Si₂₈.₄Al₉.₂Zr₄.₂O₁₆.₉N₄₁.₄ glass | ML-r2SCAN+rVV10 (remark: a learned potential made the glass) | Young's modulus (Y): 196 GPa
ZnTe(110)/MoB interface | ML-r2SCAN with HSE06 band edges (remark: this method failed a lab check) | E_c − E_F at the interface: 1.02 eV